Predictions of a model fitted to DFT for possibly hypothetical materials (not calculations):

We ran an ML model of a dielectric-dependent hybrid + SOC on CaZr0.5Sn0.5O3/SrTiO3 on SrHf0.75Ti0.25O3(001) (remark: this method failed a lab check) and found that its CBO (SrTiO3 − CaZr0.5Sn0.5O3) is -2.27 eV.

When the SrGeO3/AgTaO3 interface grown on SrSnO3(001) is calculated with an ML model of a dielectric-dependent hybrid + SOC (remark: this method failed a lab check), the CBO (AgTaO3 − SrGeO3) is 1.49 eV.

When BaSn0.5Ti0.5O3/BaZr0.75Ti0.25O3 on LaScO3(001) is calculated with an ML model of a dielectric-dependent hybrid + SOC (remark: this method failed a lab check), the CBO (BaZr0.75Ti0.25O3 − BaSn0.5Ti0.5O3) is -0.44 eV.

We ran an ML model of a dielectric-dependent hybrid + SOC on the BaGeO3/PbTiO3 interface grown on PbZrO3(001) (remark: this method failed a lab check) and found that its CBO (PbTiO3 − BaGeO3) is 1.48 eV.

We ran an ML model of a dielectric-dependent hybrid + SOC on the Sr0.5Pb0.5HfO3/LaAlO3 interface grown on SrZr0.75Ti0.25O3(001) (remark: this method failed a lab check) and found that its CBO (LaAlO3 − Sr0.5Pb0.5HfO3) is 0.40 eV.

We ran an ML model of a dielectric-dependent hybrid + SOC on KNbO3/Ba0.5Ca0.5TiO3 on AgTaO3(001) (remark: this method failed a lab check) and found that its CBO (Ba0.5Ca0.5TiO3 − KNbO3) is 0.64 eV.

When the β-Al0.75In0.5Ga0.75O3/β-(Al0.125Ga0.875)2O3 interface grown on β-AlGaO3(001) is calculated with an ML model of a dielectric-dependent hybrid + SOC (remark: this method failed a lab check), the CBO (β-Al0.25Ga1.75O3 − β-Al0.75In0.5Ga0.75O3) is 0.27 eV.

We ran an ML model of a dielectric-dependent hybrid + SOC on the KTa0.5Sb0.5O3/NaTa0.5Sb0.5O3 interface grown on NaSbO3(001) (remark: this method failed a lab check) and found that its CBO (NaTa0.5Sb0.5O3 − KTa0.5Sb0.5O3) is 0.01 eV.

When the NaTa0.5Sb0.5O3/YIn0.75Lu0.25O3 interface grown on LaAl0.5Ga0.5O3(001) is calculated with an ML model of a dielectric-dependent hybrid + SOC (remark: this method failed a lab check), the CBO (YIn0.75Lu0.25O3 − NaTa0.5Sb0.5O3) is 0.72 eV.

We ran an ML model of a dielectric-dependent hybrid + SOC on β-Al0.75In0.5Ga0.75O3/β-In0.5Ga1.5O3 on β-Ga2O3(−201) (remark: this method failed a lab check) and found that its CBO (β-In0.5Ga1.5O3 − β-Al0.75In0.5Ga0.75O3) is -0.37 eV.

We ran an ML model of a dielectric-dependent hybrid + SOC on PbHf0.25Sn0.75O3/LaSc0.5Lu0.5O3 on KNbO3(001) (remark: this method failed a lab check) and found that its CBO (LaSc0.5Lu0.5O3 − PbHf0.25Sn0.75O3) is 2.94 eV.

We ran an ML model of a dielectric-dependent hybrid + SOC on the LaAl0.5Sc0.5O3/KTaO3 interface grown on NdGaO3(001) (remark: this method failed a lab check) and found that its CBO (KTaO3 − LaAl0.5Sc0.5O3) is -2.78 eV.

When BaSnO3/K0.5Ag0.5SbO3 on KTaO3(001) is calculated with an ML model of a dielectric-dependent hybrid + SOC (remark: this method failed a lab check), the CBO (K0.5Ag0.5SbO3 − BaSnO3) is -1.73 eV.

When the β-Al0.5In0.5GaO3/β-Al0.75In0.25GaO3 interface grown on β-In0.25Ga1.75O3(010) is calculated with an ML model of a dielectric-dependent hybrid + SOC (remark: this method failed a lab check), the CBO (β-Al0.75In0.25GaO3 − β-Al0.5In0.5GaO3) is 0.57 eV.

When the Ba0.5Pb0.5Zr0.25Ti0.75O3/Ba0.5Sr0.5TiO3 interface grown on Ca0.5Pb0.5Zr0.5Ge0.5O3(001) is calculated with an ML model of a dielectric-dependent hybrid + SOC (remark: this method failed a lab check), the CBO (Ba0.5Sr0.5TiO3 − Ba0.5Pb0.5Zr0.25Ti0.75O3) is 0.14 eV.

When the β-AlGaO3/β-(In0.25Ga0.75)2O3 interface grown on β-Al0.25Ga1.75O3(001) is calculated with an ML model of a dielectric-dependent hybrid + SOC (remark: this method failed a lab check), the CBO (β-In0.5Ga1.5O3 − β-AlGaO3) is -1.29 eV.

We ran an ML model of a dielectric-dependent hybrid + SOC on the β-Ga2O3/β-(Al0.125Ga0.875)2O3 interface grown on β-AlIn0.25Ga0.75O3(010) (remark: this method failed a lab check) and found that its CBO (β-Al0.25Ga1.75O3 − β-Ga2O3) is 0.25 eV.

When NaTa0.5Sb0.5O3/Ba0.5Sr0.5TiO3 on PbZr0.75Ti0.25O3(001) is calculated with an ML model of a dielectric-dependent hybrid + SOC (remark: this method failed a lab check), the CBO (Ba0.5Sr0.5TiO3 − NaTa0.5Sb0.5O3) is -0.76 eV.

When the Ca0.5Pb0.5Zr0.5Ge0.5O3/NaSbO3 interface grown on BaTiO3(001) is calculated with an ML model of a dielectric-dependent hybrid + SOC (remark: this method failed a lab check), the CBO (NaSbO3 − Ca0.5Pb0.5Zr0.5Ge0.5O3) is -3.14 eV.

We ran an ML model of a dielectric-dependent hybrid + SOC on the LaInO3/Sr0.5Pb0.5HfO3 interface grown on LaYO3(001) (remark: this method failed a lab check) and found that its CBO (Sr0.5Pb0.5HfO3 − LaInO3) is 0.17 eV.

We ran an ML model of a dielectric-dependent hybrid + SOC on the SrHfO3/SrSnO3 interface grown on SrSnO3(001) (remark: this method failed a lab check) and found that its CBO (SrSnO3 − SrHfO3) is -2.30 eV.

When the KTaO3/Ba0.5Pb0.5TiO3 interface grown on KTaO3(001) is calculated with an ML model of a dielectric-dependent hybrid + SOC (remark: this method failed a lab check), the CBO (Ba0.5Pb0.5TiO3 − KTaO3) is -0.25 eV.

We ran an ML model of a dielectric-dependent hybrid + SOC on the Ba0.5Pb0.5Zr0.5Hf0.5O3/PbHfO3 interface grown on BaSnO3(001) (remark: this method failed a lab check) and found that its CBO (PbHfO3 − Ba0.5Pb0.5Zr0.5Hf0.5O3) is -0.67 eV.

We ran an ML model of a dielectric-dependent hybrid + SOC on NaTa0.5Sb0.5O3/Ca0.5Pb0.5SnO3 on La0.5Y0.5AlO3(001) (remark: this method failed a lab check) and found that its CBO (Ca0.5Pb0.5SnO3 − NaTa0.5Sb0.5O3) is -0.46 eV.

When Ba0.5Sr0.5TiO3/SrZrO3 on PbSnO3(001) is calculated with an ML model of a dielectric-dependent hybrid + SOC (remark: this method failed a lab check), the CBO (SrZrO3 − Ba0.5Sr0.5TiO3) is 1.86 eV.

When the PbSnO3/SrZr0.75Hf0.25O3 interface grown on Ca0.5Pb0.5Zr0.5Sn0.5O3(001) is calculated with an ML model of a dielectric-dependent hybrid + SOC (remark: this method failed a lab check), the CBO (SrZr0.75Hf0.25O3 − PbSnO3) is 1.94 eV.

We ran an ML model of a dielectric-dependent hybrid + SOC on the PbHf0.25Ge0.75O3/YScO3 interface grown on BiSc0.25In0.75O3(001) (remark: this method failed a lab check) and found that its CBO (YScO3 − PbHf0.25Ge0.75O3) is 2.70 eV.

We ran an ML model of a dielectric-dependent hybrid + SOC on CaHfO3/SrSnO3 on SrHf0.25Ti0.75O3(001) (remark: this method failed a lab check) and found that its CBO (SrSnO3 − CaHfO3) is -2.55 eV.

When the β-Al1.25In0.25Ga0.5O3/β-(Al0.125Ga0.875)2O3 interface grown on β-Al0.75In0.5Ga0.75O3(010) is calculated with an ML model of a dielectric-dependent hybrid + SOC (remark: this method failed a lab check), the CBO (β-Al0.25Ga1.75O3 − β-Al1.25In0.25Ga0.5O3) is -0.50 eV.

When the Ba0.5Pb0.5SnO3/KTaO3 interface grown on K0.5Ag0.5Ta0.75Sb0.25O3(001) is calculated with an ML model of a dielectric-dependent hybrid + SOC (remark: this method failed a lab check), the CBO (KTaO3 − Ba0.5Pb0.5SnO3) is 0.28 eV.

When SrSnO3/Sr0.5Ca0.5ZrO3 on LaScO3(001) is calculated with an ML model of a dielectric-dependent hybrid + SOC (remark: this method failed a lab check), the CBO (Sr0.5Ca0.5ZrO3 − SrSnO3) is 1.87 eV.

We ran an ML model of a dielectric-dependent hybrid + SOC on the β-(In0.125Ga0.875)2O3/β-(Al0.375Ga0.625)2O3 interface grown on β-AlGaO3(010) (remark: this method failed a lab check) and found that its CBO (β-Al0.75Ga1.25O3 − β-In0.25Ga1.75O3) is 1.13 eV.